Calculated results with some random noise added

With approximate HSE06, we obtain for Pt on Si's site next to interstitial C in diamond cubic Si (space group Fd-3m) (remark: Pt_Si–C_i(0) can rearrange into a lower defect; the host may rearrange around Pt_Si–C_i(0); Pt_Si–C_i can rearrange into a lower defect) a transition level below conduction band (0/-1) of 0.8 eV.

Calculations on the N–Y complex (N_O–Y_Hf) in monoclinic hafnia with approximate HSE06 (remark: N_O(+5) may not be converged) yield a binding energy (positive if they attract) (N_O(+5) + Y_Hf(-1) → N_O–Y_Hf(+4)) of 1.55 eV.

Calculations on the F–F complex (F_C–F_i) in 4H-silicon carbide (space group #186) with approximate HSE06 yield a binding energy (positive if they attract) (Fermi level at the valence band's top) of 3.17 eV.

Calculations on the Sr–Y complex (Sr_Zr–Y_Zr) in monoclinic zirconium dioxide with approximate HSE06 (remark: the host may rearrange around Sr_Zr–Y_Zr(0); the host may rearrange around Sr_Zr(0)) yield a binding energy (positive if they attract) (between neutral defects) of 0.93 eV.

With approximate HSE06, we obtain for the Ga–vacancy complex (Ga_Al–Va_O) in alpha-aluminum oxide a binding energy (positive if they attract) (between neutral defects) of 1.3 eV.

With approximate HSE06, we obtain for Hf on Al's site next to Zr on Al's site in wurtzite AlN (space group P63mc) (remark: at or just beyond a band edge in HSE06) a transition level above valence band (-1/-2) of 5.69 eV.

Calculations on substitutional Fe on the Ga site in wurtzite gallium(III) nitride with approximate HSE06 yield a transition level above valence band (0/-1) of 2.87 eV.